ML-r2SCAN gives the orthorhombic Zn3As2O6(111) surface [Pbam, No. 55] an ionization energy of 6.16 eV.

ML-r2SCAN+rVV10 predicts that the orthorhombic Ag2SnSeTe2(110) surface [Cmc2_1, No. 36] has an ionization energy of 5.33 eV.

ML-r2SCAN predicts that the orthorhombic NaLuZr2O6(010) surface [Pmc2_1, No. 26] has an ionization energy of 6.31 eV.

ML-r2SCAN predicts that the trigonal RbTa3Mo2O14(10-10) surface [P-3m1, No. 164] has an ionization energy of 8.12 eV.